La3SiVS7 (space group No. 173) by ML-r2SCAN meta-GGA -> isochoric specific heat at 298 K 0.376 J/(g K)
Ga3AsSe3 (space group No. 8) by ML-r2SCAN+rVV10 -> isochoric specific heat at 298 K 0.313 J/(g K)
TiBeLiF7 (space group No. 146) by ML-r2SCAN meta-GGA -> isochoric specific heat at 298 K 0.97 J/(g K)
K5CaNi6O12 (space group P1) by ML-r2SCAN+U -> isochoric specific heat at 298 K 0.616 J/(g K)
CaMoN3 (space group P1) by ML-r2SCAN meta-GGA -> isochoric specific heat at 298 K 0.507 J/(g K)
MnPtAsO6 (space group C2/c) by ML-r2SCAN+U -> isochoric specific heat at 298 K 0.380 J/(g K)
TlGa5O6H6F12 (space group No. 2) by ML-r2SCAN meta-GGA -> isochoric specific heat at 298 K 0.574 J/(g K)
Ga6S7 (space group No. 11) by ML-r2SCAN+rVV10 -> isochoric specific heat at 298 K 0.453 J/(g K)
SnP2Se3S3 (space group No. 146) by ML-r2SCAN+rVV10 -> isochoric specific heat at 298 K 0.390 J/(g K)
MgSi4 (space group Ccce) by ML-r2SCAN meta-GGA -> isochoric specific heat at 298 K 0.782 J/(g K)
GaSc2K2F11 (space group No. 2) by ML-r2SCAN meta-GGA -> isochoric specific heat at 298 K 0.770 J/(g K)
ScSnS(BiS4) (space group P1) by ML-r2SCAN meta-GGA -> isochoric specific heat at 298 K 0.347 J/(g K)
calcium metaborate (space group No. 167) by ML-r2SCAN meta-GGA -> isochoric specific heat at 298 K 0.821 J/(g K)
ReClF3 (space group No. 2) by ML-r2SCAN+U -> isochoric specific heat at 298 K 0.370 J/(g K)
TbAsNO6 (space group No. 88) by ML-r2SCAN meta-GGA -> isochoric specific heat at 298 K 0.440 J/(g K)
ZnCu2O4 (space group No. 88) by ML-r2SCAN meta-GGA -> isochoric specific heat at 298 K 0.510 J/(g K)
SnCdAg2O2Se2 (space group No. 42) by ML-r2SCAN+rVV10 -> isochoric specific heat at 298 K 0.284 J/(g K)
As2TeS2 (space group No. 34) by ML-r2SCAN meta-GGA -> isochoric specific heat at 298 K 0.346 J/(g K)
caesium magnesium fluoride (space group No. 221) by ML-r2SCAN meta-GGA -> isochoric specific heat at 298 K 0.523 J/(g K)
PdBF5 (space group No. 85) by ML-r2SCAN meta-GGA -> isochoric specific heat at 298 K 0.610 J/(g K)
YAs2P3 (space group No. 11) by ML-r2SCAN meta-GGA -> isochoric specific heat at 298 K 0.406 J/(g K)
Ba2MgB2O6 (space group No. 166) by ML-r2SCAN meta-GGA -> isochoric specific heat at 298 K 0.456 J/(g K)
YBeSi14SnS12 (space group No. 74) by ML-r2SCAN meta-GGA -> isochoric specific heat at 298 K 0.614 J/(g K)
BeCsSb (space group No. 139) by ML-r2SCAN+rVV10 -> isochoric specific heat at 298 K 0.249 J/(g K)
Mg2SeO (space group No. 216) by ML-r2SCAN meta-GGA -> isochoric specific heat at 298 K 0.583 J/(g K)
Mg5Ti2 (space group No. 115) by ML-r2SCAN meta-GGA -> isochoric specific heat at 298 K 0.748 J/(g K)
HgCdS2 (space group P-4m2) by ML-r2SCAN meta-GGA -> isochoric specific heat at 298 K 0.246 J/(g K)
CdLi2SiO4 (space group No. 115) by ML-r2SCAN meta-GGA -> isochoric specific heat at 298 K 0.625 J/(g K)
Pd5AlY2Ca5 (space group No. 215) by ML-r2SCAN meta-GGA -> isochoric specific heat at 298 K 0.332 J/(g K)
Ga3ZnSi2As5 (space group No. 36) by ML-r2SCAN meta-GGA -> isochoric specific heat at 298 K 0.351 J/(g K)
SnNi4Nb2Sr3O14 (space group No. 7) by ML-r2SCAN+U -> isochoric specific heat at 298 K 0.460 J/(g K)
VTiTe8 (space group No. 2) by ML-r2SCAN+rVV10 -> isochoric specific heat at 298 K 0.214 J/(g K)